compound & symmetry & case & theory & remark & result \\
\hline
Al(111) (Fm-3m) on Rh2O3(001) (Pbcn) & - & - & ML-r²SCAN+rVV10 & this method failed a lab check & interface separation energy 4.10 J m-2 \\
CdSiAs2(101) (I-42d)/MgSiN2(100) (Pna21) heterointerface & - & - & ML-r²SCAN+rVV10 with HSE06 band edges & - & valence band offset (CdSiAs2 relative to MgSiN2) 1.69 eV \\
Sn (elemental tin) & Fd-3m & dilute S solute & ML-r2SCAN & - & enthalpy of solution from the pure element 0.26 eV \\
Si1 Ti3(321) slab & Pm-3n & - & ML-PBEsol & - & work function φ 3.72 eV \\
GaSb(110) covered by TiAl & - & - & ML-r2SCAN & - & interfacial energy σ 0.72 J m-2 \\
SrAl4O7 (strontium dialuminate) & C2/c & (111) surface & an ML model of the study of adsorption in HSE06 (starting from r²SCAN's structures) & - & ΔE_ads(OH) at the HSE06 level 0.52 eV \\
Mg1 Rb1 Sc1 Te3(010) slab & Cmcm & - & ML-r²SCAN+rVV10 & - & ionization potential (IP) 3.07 eV \\
a-Ge26Se44Te30 & - & - & ML-r²SCAN+rVV10 & a learned potential made the glass & mass density ρm 4.67 g/cm^3 \\
Sc3 Y1 Zn4 & P4/mmm & - & ML-HSE06 & - & predicted bandgap 0.00 eV \\
Rh2FeIn & Fm-3m & neutral Rh vacancy, Rh-rich & ML-r2SCAN & - & E_form 0.86 eV \\
LiSc3S4 & I4/mmm & (100) surface & ML-r2SCAN & - & NH2 adsorption energy (r2SCAN) -0.53 eV \\
Bi3 Cd2 O12 Tb1 & P312 & - & ML-HSEsol & - & formation enthalpy -1.18 eV atom⁻¹ \\